Machine-learning estimates, not calculations

| crystal | method | remark | work of separation [J/m²] |
|---|---|---|---|
| Ta4N5 (100) (I4/m) on top of Au (100) (Fm-3m) | estimated r2SCAN+rVV10 | - | 2.2 |
| V3B4 (001) (Immm) on top of CuRhO2 (10-14) (R-3m) | estimated r2SCAN+rVV10 | this method failed a lab check: work of separation | 4.5 |
| P63/mmc Cr2AlC(0001) on P42/mnm MoO2(001) | estimated r2SCAN+rVV10 | - | 3.2 |
| In (101) (I4/mmm) on top of BaAgSb (0001) (P63/mmc) | estimated r2SCAN+rVV10 | this method failed a lab check: work of separation | 0.8 |
| CaTi2O4 (021) (Cmcm) on top of ScB2 (0001) (P6/mmm) | estimated r2SCAN+rVV10 | - | 4.5 |
| Ag3Sn (001) (Pmmn) on top of Pm (0001) (P63/mmc) | estimated r2SCAN+rVV10 | - | 2.4 |
| YP (100) (Fm-3m) on top of MgSiAs2 (110) (I-42d) | estimated r2SCAN+rVV10 | this method failed a lab check: work of separation | 0.9 |
| Na2PtO2 (011) (Immm) on top of BaBiO3 (10-1) (C2/m) | estimated r2SCAN+rVV10 | - | 0.9 |
| Lu2Ti2O7 (100) (Fd-3m) on top of HfGeO4 (001) (I41/a) | estimated r2SCAN+rVV10 | - | 1.6 |
| C (111) (Fd-3m) on top of RbPrSe2 (0001) (R-3m) | estimated r2SCAN+rVV10 | - | 0.6 |
| Mo3B2 (110) (P4/mbm) on top of NiGe (101) (Pnma) | estimated r2SCAN+rVV10 | - | 4 |
| Pd (111) (Fm-3m) on top of La (0001) (P63/mmc) | estimated r2SCAN+rVV10 | - | 4.3 |
| TiB (001) (Pnma) on top of Ti5Si4 (001) (P41212) | estimated r2SCAN+rVV10 | - | 4.7 |
| Pt3Ge2 (001) (Pnma) on top of MoB2 (10-14) (R-3m) | estimated r2SCAN+rVV10 | - | 2.5 |
| Ac (111) (Fm-3m) on top of CoGa (110) (Pm-3m) | estimated r2SCAN+rVV10 | - | 2.5 |
| P4/nmm Bi2OS2(001) on I-4 ZnIn2Se4(100) | estimated r2SCAN+rVV10 | - | 0.2 |
| La (001)/LiNbO3 (11−20) (lithium niobate type) interface | estimated r2SCAN+rVV10 | this method failed a lab check: a work of adhesion's change between two substrates | 1.8 |
| Fm-3m ErSb(100) on F-43m GaAs(100) | estimated r2SCAN+rVV10 | this method failed a lab check: work of separation | 0.9 |
| CoSi2 (111) (Fm-3m) on top of Bi (0001) (R-3m) | estimated r2SCAN+rVV10 | - | 0.8 |
| MnAl (001) (P4/mmm) on top of RbHgF3 (100) (Pm-3m) | estimated r2SCAN+rVV10 | this method failed a lab check: work of separation | 3.5 |
| Ti2O3 (01-12) (R-3c) on top of LaZn (100) (Pm-3m) | estimated r2SCAN+rVV10 | - | 2.1 |
| Al2O3 (01-12) (R-3c) on top of Ba2ZrS4 (001) (I4/mmm) | estimated r2SCAN+rVV10 | - | 1.1 |
| AlAs (111)A (F-43m) on top of RuAs2 (010) (Pnnm) | estimated r2SCAN+rVV10 | - | 1.1 |
| Nb (111) (Im-3m) on top of WN (10-12) (P-6m2) | estimated r2SCAN+rVV10 | - | 5.1 |